ErAs deposited on InGaAs2(110) / ML-r2SCAN / interfacial energy σ: 0.7 J m-2
Ti3Au deposited on 6H-SiC(0001) / ML-r2SCAN / interfacial energy σ: 1.2 J m-2
RuGa deposited on BAs(001) / ML-r2SCAN / interfacial energy σ: 0.9 J m-2
Ti5Si3 deposited on ZnO(0001) / ML-r2SCAN / interfacial energy σ: -2.0 J m-2
Ca5Au3 deposited on diamond(111) / ML-r2SCAN / interfacial energy σ: 3.4 J m-2
TiCu deposited on 4H-SiC(0001) / ML-r2SCAN / interfacial energy σ: 1.1 J m-2
Ni5Ga3 on 6H-SiC(0001) / ML-r2SCAN / interfacial energy σ: 1.4 J m-2
CuAl2 deposited on InGaP2(001) / ML-r2SCAN / interfacial energy σ: 0.6 J m-2
Ti5Ge3 deposited on BeTe(110) / ML-r2SCAN / interfacial energy σ: 0.9 J m-2
CaAl2 deposited on GaSb(001) / ML-r2SCAN / interfacial energy σ: 0.0 J m-2
MoPt2Si3 on BeTe(110) / ML-r2SCAN / interfacial energy σ: 1.1 J m-2
Ti3Pd5 deposited on H-terminated diamond(110) / ML-r2SCAN / interfacial energy σ: 0.7 J m-2
W2B deposited on AlAs(110) / ML-r2SCAN / interfacial energy σ: 2.2 J m-2
Er3Si5 deposited on AlSb(110) / ML-r2SCAN / interfacial energy σ: 0.3 J m-2
VSn2 on SiGe(110) / ML-r2SCAN / interfacial energy σ: 0.9 J m-2
Nb6C5 deposited on ZnSe(110) / ML-r2SCAN / interfacial energy σ: 1.1 J m-2
ZrOs2 on InAlP2(001) / ML-r2SCAN / interfacial energy σ: 0.2 J m-2
NbAl3 deposited on GaP(110) / ML-r2SCAN / interfacial energy σ: 1.2 J m-2
IrTe2 deposited on Ga2AsP(001) / ML-r2SCAN / interfacial energy σ: 0.7 J m-2
PdSn3 deposited on BeTe(001) / ML-r2SCAN / interfacial energy σ: 0.6 J m-2
RhPb deposited on Si(110) / ML-r2SCAN / interfacial energy σ: -0.7 J m-2
ZrPd3 deposited on O-terminated diamond(001) / ML-r2SCAN / interfacial energy σ: -2.3 J m-2
MoNi4 on InAs(001) / ML-r2SCAN / interfacial energy σ: 0.7 J m-2
Ni4B3 on ZnSe(001) / ML-r2SCAN / interfacial energy σ: 1.6 J m-2
HfB2 deposited on InGaAs2(110) / ML-r2SCAN / interfacial energy σ: 1.8 J m-2
Zr5Pb3 on Si(111) / ML-r2SCAN / interfacial energy σ: -0.1 J m-2
Lu deposited on GaP(001) / ML-r2SCAN / interfacial energy σ: -3.1 J m-2
NiSb deposited on BP(001) / ML-r2SCAN / interfacial energy σ: 1.1 J m-2
Ti3Ir deposited on InGaAs2(001) / ML-r2SCAN / interfacial energy σ: 0.0 J m-2
AuSb2 deposited on CdZnTe2(001) / ML-r2SCAN / interfacial energy σ: 0.6 J m-2
Ba on AlAs(001) / ML-r2SCAN / interfacial energy σ: -1.6 J m-2
Ag deposited on AlGaN2(000-1) / ML-r2SCAN / interfacial energy σ: 2.2 J m-2